Machine-learning estimates, not calculations

ML-HSE06 predicts that the nearest-neighbour pair of I substituting for O and substitutional Cl on the O site in monoclinic ZrO2 (remark: shallow levels aren't counted) has a +2/0 ionization level above the VBM of 4.56 eV.
ML-estimated HSE06 gives Ba replacing a Hf atom next to C replacing a Hf atom in monoclinic HfO2 (P21/c) a complex binding energy for total charge 0 of 2.4 eV.
ML-HSE06 gives a H_i interstitial beside substitutional gallium on the carbon sublattice in 4H-SiC (remark: shallow levels aren't counted) a transition level for +2/+1 relative to the VBM of 0.12 eV.
ML-predicted HSE06 predicts that Ag occupying one Ga site and a single F atom replacing N on neighbouring sites in hexagonal GaN has a fixed-charge binding energy for Ag_Ga(-2) + F_N(+2) → Ag_Ga–F_N(0) of 2.86 eV.
ML-predicted DFT-HSE06 gives Sn on Si's site next to interstitial vanadium (V, which isn't a vacancy) in diamond cubic Si (Fd-3m) an Eb (positive means attraction) for neutral defects of 0.12 eV.
ML-estimated HSE06 gives a selenium atom occupying a phosphorus site beside germanium substituting for indium in zinc-blende InP (F-43m) a binding energy, neutral complex from neutral partners of -0.37 eV.
estimated HSE06 gives C on Si's site next to Ga on Si's site in zinc-blende SiGe (F-43m) (an ordered alloy) a binding energy of the -1 complex of 0.09 eV.
surrogate HSE06 gives interstitial Li and one Sb atom in place of a host Sn atom on neighbouring sites in rutile SnO2 (P42/mnm) a fixed-charge binding energy (q = +2) of -0.37 eV.